Within ML-r2SCAN with HSE06 band edges, the O self-interstitial (O$_{\mathrm{i}}$) in BaLu$_4$O$_7$ (#62) (remark: further charges may be stable) is found to have an acceptor ionization energy (0/-) of 1.87 eV.

A C-for-As substitution (C$_{\mathrm{As}}$) in ordered GaAs$_{0.75}$Sb$_{0.25}$ (#25) was studied in ML-r2SCAN+rVV10 with HSE06 band edges (remark: further charges may be stable), where its acceptor ionization energy (0/-) equals 0.04 eV.

A Li-for-Ca substitution (Li$_{\mathrm{Ca}}$) in β-calcium tetraborate was studied in ML-DD-RSH-CAM (remark: further charges may be stable), where its acceptor ionization energy (0/-) equals 2.27 eV.

An In-for-Te substitution (In$_{\mathrm{Te}}$) in MgTe$_3$Zn$_2$ (#9) was studied in ML-r2SCAN+rVV10 with HSE06 band edges (remark: further charges may be stable), where its acceptor ionization energy (0/-) equals 1.41 eV.